Surrogate-model predictions

[surrogate HSE06] wurtzite AlN, Ge on Al's site next to Se on N's site: charge-neutral pair binding energy = 2.4 eV
[surrogate HSE06] zinc-blende SiGe, As_Si-Se_Ge complex, an ordered alloy: binding energy associated with As_Si(+1) + Se_Ge(0) + e⁻ → As_Si–Se_Ge(0) = 0.94 eV
[ML-HSE06] 3C-SiC, complex of Ge substituting for Si and interstitial H: binding energy for Ge_Si(0) + H_i(+1) → Ge_Si–H_i(+1) = 0.13 eV
[surrogate HSE06] β-Ga2O3 (C2/m), Hf_Ga-Ni_i complex: pair binding energy at total charge +1 = 0.05 eV
[ML-estimated HSE06] rutile TiO2, substitutional C on the Ti sublattice next to substitutional W on the Ti sublattice: association energy for C_Ti(0) + W_Ti(+2) → C_Ti–W_Ti(+2) = 0.53 eV
[ML-HSE06] h-BN (P63/mmc), 1NN complex of a single Li interstitial with Mg substituting for B: binding energy associated with Mg_B(0) + Li_i(+1) → Mg_B–Li_i(+1) = 1.43 eV
[ML-predicted HSE06] InGaZnO4 (P2/m), N at an interstitial site and Zr occupying one Ga site side by side, an ordered alloy: binding energy (Fermi level at the valence band's top) = -0.94 eV
[ML-predicted HSE06] Cu2O (Pn-3m), extra, interstitial K atom beside Sr replacing a Cu atom: neutral binding energy = 1.18 eV